Crystal, Space group, Case, Functional, Remark, Result
a-HfO2 with a W3Si metal gate, -, -, ML-r²SCAN, a learned potential made the glass, unrelaxed work of separation 2.08 J/m²
ZnY3Mn4C12, #97, -, ML-r²SCAN+U, -, bulk modulus 142 GPa
Li3FeO4, #13, "neutral iron vacancy defect, iron-rich environment", ML-r²SCAN+U, -, formation energy 8.75 eV
Ba2Y2Po2I5Br, #59, iodine vacancy defect, ML-r²SCAN+rVV10 with HSE06 band edges, further charges may be stable, transition level above valence band (+1/0) 1.48 eV
NdPdZr, #62, -, ML-r²SCAN, -, phonon-limited resistivity at 300 K 107 μΩ cm
amorphous Hf0.21Sb0.79, -, -, ML-r²SCAN with HSE06's shift, a learned potential made the glass; this method failed a lab check, predicted Tauc gap 1.06 eV
"a-ZrO2 with a crystalline Ta3AlC4 metal gate, interfacial oxygen 7 nm⁻²", -, -, ML-r²SCAN, a learned potential made the glass, unrelaxed work of separation 2.94 J/m²
Ba3InFeO6, #167, 300 K, ML-r²SCAN, -, isotopically pure lattice thermal conductivity 4.3 W/(m K)
C10H6Br2O2 (511), #65, -, ML-r²SCAN, -, ionization energy 5.77 eV
In0.125Al0.0625Ga0.8125As–In0.0625Ga0.9375P0.625Sb0.375 heterointerface grown on GaAs(001), -, -, ML-HSE06 + spin-orbit coupling, this method failed a lab check, electron barrier from the first layer into the second 0.45 eV
In3Si3Ni5IrRh4, #25, -, ML-r²SCAN, -, plasma frequency 3.44 eV
Nb28CrCo14N8, #10, -, ML-r²SCAN, -, phonon-limited resistivity at 300 K 138 μΩ cm
Si2SnS3O3, P-3m1, (0001) surface, ML-r²SCAN, -, ionization energy 6.93 eV
La2Pd4Mg5, #69, -, ML-r²SCAN, -, plasma frequency 3.22 eV
MnAl12, Im-3, "Al migration by the vacancy mechanism, path: the easiest", ML-r²SCAN on a learned potential's paths, -, migration barrier 0.63 eV
P-4m2 Si3Ge(110) [diamond structure (100)] on I-42d CuGaS2(110), -, -, ML-r²SCAN+rVV10 with HSE06 band edges, -, valence offset (film less substrate) 0.84 eV